Surrogate-model predictions

* strontium sulfide (100) [Fm-3m] on top of SrAgP(10-14) [P6_3/mmc]: surrogate r2SCAN+rVV10 W_sep 0.7 J m-2
* Cu3Au(110) [Pm-3m] on top of Pt3Si(110) [C2/m]: surrogate r2SCAN+rVV10 W_sep 3.1 J m-2
* ScRh3(100) [Pm-3m] on top of titanium(0001) [P6_3/mmc]: surrogate r2SCAN+rVV10 W_sep 6.3 J m-2
* sodium oxide (111) with a copper(111) overlayer: surrogate r2SCAN+rVV10 (remark: this method failed a lab check: a work of adhesion's change between two substrates) W_sep 0.6 J m-2